Q: What does ML-r2SCAN+rVV10 give for Zr-doped Bi₂O₃ glass (8 cation % Zr) (remark: a learned potential made the glass)?
A: The volumetric mass density is 8.13 g/cm³.

Q: What does ML-r2SCAN with HSE06 band edges give for a N substitutional on O (N_O) in Rb₃GdMgHfO₆ (space group No. 5) (growth conditions giving the lowest defect formation energy) (remark: further charges may be stable)?
A: The formation energy for E_F in the middle of the band gap is 2.02 eV.

Q: What does ML-HSE06 give for AgSn2Cl5 (space group C2/c)?
A: The predicted energy band gap is 3.32 eV.

Task: estimate the ML-r2SCAN result for Cs₂MgGe₄ (space group No. 92).
Answer: electron effective mass m* 0.73 m0

Q: What does ML-r2SCAN+rVV10 with HSE06 band edges give for the neodymium phosphate (011)/lanthanum oxyorthosilicate (10-1) heterojunction (remark: 4f levels left out)?
A: The valence band offset E_v(film) − E_v(substrate) is -0.79 eV.

Q: What does ML-RPBE give for the (0001) surface plane of Hf₂CrSi₆ (space group No. 180)?
A: The adsorption energy of N₂ calculated with the RPBE functional is -1.09 eV.

Q: What does ML-r2SCAN give for MnNi₂Ag₅Pd₄ (space group No. 4)?
A: The bulk modulus is 138 GPa.

Task: estimate the ML-HSE06 on a learned potential's paths result for O vacancy (v_O) diffusion in CaAl₂O₄ (space group No. 62) (ion charge: -2, path: the easiest).
Answer: migration energy 0.91 eV

Task: estimate the ML-r2SCAN+D3 result for amorphous As63Te37 (remark: a learned potential made the glass).
Answer: form. energy 0.12 eV per atom

Task: estimate the ML-r2SCAN result for nickel arsenide on a zinc selenide (110) substrate.
Answer: interfacial energy 1.09 J/m2

Q: What does ML-r2SCAN give for the (0 0 1) surface plane of Ag₂ScRuO₅ (space group No. 107)?
A: The electron work function is 5.01 eV.

Q: What does ML-r2SCAN+U+rVV10 give for RbNiBr₃ (space group No. 194)?
A: The electron effective mass m* is 7.5 m0.

Task: estimate the ML-r2SCAN result for amorphous SiO2/HfO2 with an oxide layer of 75% Ac and 25% Sc (remark: a learned potential made the glass; this method failed a lab check; the HfO2 is largely crystalline).
Answer: threshold voltage shift ΔV_th -0.518 V

Task: estimate the ML-r2SCAN+rVV10 result for a strontium stannate (010)/samarium oxysulfide (0001) stack (remark: this method failed a lab check).
Answer: work of separation W_sep 1.72 J/m2

Q: What does ML-r2SCAN+rVV10 with HSE06 band edges give for P63/mmc AgAlO2(11-20) on R-3c LaAlO3(11-20)?
A: The valence band offset E_v(film) − E_v(substrate) is 1.03 eV.

Task: estimate the ML-r2SCAN+U result for CaMn₄O₆ (space group No. 4).
Answer: predicted energy band gap 0.84 eV

Task: estimate the ML model of a dielectric-dependent hybrid + SOC result for β-(In₀.₁₂₅Ga₀.₈₇₅)₂O₃/β-Al₀.₇₅In₀.₅Ga₀.₇₅O₃, pseudomorphic on β-Al₀.₂₅Ga₁.₇₅O₃(010) (remark: this method failed a lab check).
Answer: valence band offset E_v(first layer) − E_v(second layer) -0.09 eV

Task: estimate the ML-r2SCAN result for amorphous Sb72Na22Ti6 oxynitride with 28% N (remark: a learned potential made the glass).
Answer: form. energy -1.45 eV per atom

Q: What does ML-r2SCAN+rVV10 give for CsSmO₂ (space group No. 194)?
A: The bulk modulus is 87 GPa.

Q: What does an ML model of a learned potential give for amorphous Si62Y23Ti9Ta6 oxide?
A: The volumetric mass density is 3.31 g/cm³.

Task: estimate the ML-r2SCAN result for ordered K₀.₅Rb₀.₅BaI₃ (space group No. 53).
Answer: ion-clamped dielectric constant 3.09

Q: What does ML-HSE06 give for amorphous Te84Al16 oxide (remark: a learned potential made the glass)?
A: The predicted band gap (tail states included) is 3.43 eV.

Task: estimate the ML-r2SCAN result for ordered Mg₀.₇₅Zn₀.₂₅Ti₄C₃N₂ (space group No. 2).
Answer: ρ(300 K) 31.6 μΩ-cm

Task: estimate the ML-HSE06 result for ZnIn₄Nb₅O₂₀ (space group No. 2).
Answer: predicted energy band gap 0.95 eV

Task: estimate the ML-r2SCAN+rVV10 with HSE06 band edges result for monolayer SnSe on Ti3C2Cl2 (remark: this method failed a lab check).
Answer: n-type barrier height 1.31 eV

Task: estimate the ML-HSE06 + SOC result for GaAsSb (87.5% Sb)/GaAsSb (75% Sb), pseudomorphic on In₀.₈₇₅Al₀.₁₂₅As(001) (remark: this method failed a lab check).
Answer: valence band offset E_v(first layer) − E_v(second layer) 0.05 eV

Task: estimate the ML-r2SCAN+rVV10 result for TaTcMn₃P₅ (space group No. 186).
Answer: predicted energy band gap 0.00 eV

Task: estimate the ML-RPBE result for the (111) surface of Mn2GaO4 (space group Fd-3m).
Answer: H adsorption energy (RPBE) -0.43 eV

Q: What does ML-r2SCAN+rVV10 with HSE06 band edges give for the silicon(100)/lanthanum oxyfluoride (100) heterojunction?
A: The valence band offset E_v(film) − E_v(substrate) is 3.52 eV.

Q: What does ML-r2SCAN with HSE06 band edges give for a Ni substitutional on Li (Ni_Li) in Li₅AlO₄ (space group No. 61) (growth conditions giving the lowest defect formation energy) (remark: further charges may be stable)?
A: The formation energy for E_F in the middle of the band gap is 1.58 eV.

Q: What does ML-r2SCAN+rVV10 give for W-Ge-In-O glass (cation ratio W:Ge:In = 66:24:10) (remark: a learned potential made the glass)?
A: The energy of formation from the elements is -2.09 eV per atom.

Q: What does ML-r2SCAN give for Ag₅Au₂Al (space group No. 55)?
A: The bulk modulus is 119 GPa.